Rough figures, taken from calculations and perturbed at random

| Compound | Space group | Case | Functional | Remark | Association energy for Sn_Hf(0) + N_i(+1) → Sn_Hf–N_i(+1) [eV] |
|---|---|---|---|---|---|
| monoclinic HfO2 | P21/c | complex of substitutional tin on the hafnium sublattice and a N_i interstitial | approximate HSE06 | N_i can rearrange into a lower defect | -0.27 |